| Compound | Functional | Remark | Static relative permittivity ε$_{r}$ |
|---|---|---|---|
| Si$_{0.27}$B$_{0.73}$:H glass (26 at.% H, 2.141 g/cm3) | ML-r²SCAN | a learned potential made the glass | 14.4 |
| amorphous Si15Pb85 | ML-r²SCAN | a learned potential made the glass | 25.8 |
| amorphous Si65Ge14Al14Ni7 oxide | ML-r²SCAN | a learned potential made the glass | 4.65 |
| Hf$_{24.6}$Si$_{10.8}$Al$_{3.1}$O$_{33.8}$N$_{27.7}$ glass | ML-r²SCAN | a learned potential made the glass | 17.3 |
| amorphous Ga17Te31Sn52 | ML-r²SCAN | a learned potential made the glass | 30.0 |
| Si-B-Y-Ge-O glass (cation ratio Si:B:Y:Ge = 42:29:18:11) | ML-r²SCAN | a learned potential made the glass | 6.30 |
| In-Hf-Sn-O glass (cation ratio In:Hf:Sn = 40:33:27) | ML-r²SCAN | a learned potential made the glass | 16.6 |
| amorphous Al72Ni28 oxide | ML-r²SCAN | a learned potential made the glass | 9.5 |
| amorphous Nb57Ti28Ga15 oxide | ML-r²SCAN | a learned potential made the glass | 22.7 |
| In-Ge-Sn-Zn-O glass (cation ratio In:Ge:Sn:Zn = 45:21:21:13) | ML-r²SCAN | a learned potential made the glass | 14.0 |
| amorphous Al38Se49S13 | ML-r²SCAN | a learned potential made the glass | 9.1 |
| zirconium-manganese-oxygen glass (54 at.% Zr, 23 at.% Mn and 23 at.% O, 2.402 g/cm3) | ML-r²SCAN | a learned potential made the glass | 17.9 |
| Si$_{28.2}$Sr$_{6}$Hf$_{6}$O$_{29.8}$N$_{29.8}$ glass | ML-r²SCAN | a learned potential made the glass | 9.9 |
| amorphous Zr69Ta17Sr8In6 oxide | ML-r²SCAN | a learned potential made the glass | 21.6 |
| arsenic-antimony-tellurium-selenium glass (16 at.% As, 8 at.% Sb, 45 at.% Te and 31 at.% Se) | ML-r²SCAN | a learned potential made the glass | 25.7 |
| Lu-Hf-O glass (cation ratio Lu:Hf = 73:27) | ML-r²SCAN | a learned potential made the glass | 16.3 |
| (Si$_{0.48}$Ti$_{0.43}$Ge$_{0.09}$)O$_{2}$ glass | ML-r²SCAN | a learned potential made the glass | 8.4 |
| germanium-selenium-sulfur glass (56 at.% Ge, 31 at.% Se and 13 at.% S) | ML-r²SCAN | a learned potential made the glass | 20.9 |
| amorphous Y52Zr23Ta15Hf10 oxide | ML-r²SCAN | a learned potential made the glass | 20.7 |
| Si-Mg-Al-O glass (cation ratio Si:Mg:Al = 68:23:9) | ML-r²SCAN | a learned potential made the glass | 5.41 |
| nickel-boron glass (35 at.% Ni and 65 at.% B, 3.317 g/cm3) | ML-r²SCAN | a learned potential made the glass | 16.3 |
| Si-Sr-Zn-O glass (cation ratio Si:Sr:Zn = 56:23:21) | ML-r²SCAN | a learned potential made the glass | 7.8 |
| Al-Hf-Ba-O glass (cation ratio Al:Hf:Ba = 68:28:4) | ML-r²SCAN | a learned potential made the glass | 11.6 |
| Sn-Ga-Al-O glass (cation ratio Sn:Ga:Al = 63:20:17) | ML-r²SCAN | a learned potential made the glass | 13.3 |
| amorphous Si59Mg34B7 oxynitride with 43% N | ML-r²SCAN | a learned potential made the glass | 8.0 |
| Ta-Al-Ti-O glass (cation ratio Ta:Al:Ti = 44:35:21) | ML-r²SCAN | a learned potential made the glass | 15.6 |
| Y-doped Nb$_{2}$O$_{5}$ glass (4 cation % Y) | ML-r²SCAN | a learned potential made the glass | 24.1 |
| Zn-Ge-Al-B-O glass (cation ratio Zn:Ge:Al:B = 35:29:21:15) | ML-r²SCAN | a learned potential made the glass | 9.0 |
| amorphous Ti68Hf21Zr11 oxide | ML-r²SCAN | a learned potential made the glass | 27.1 |
| Y$_{21.2}$Al$_{20.3}$O$_{50.9}$N$_{7.6}$ glass | ML-r²SCAN | a learned potential made the glass | 14.3 |
| Hf$_{26.4}$Sr$_{12.6}$Al$_{1.6}$O$_{42.8}$N$_{16.6}$ glass | ML-r²SCAN | a learned potential made the glass | 17.2 |
| arsenic-selenium-sulfur glass (31 at.% As, 13 at.% Se and 56 at.% S) | ML-r²SCAN | a learned potential made the glass | 8.3 |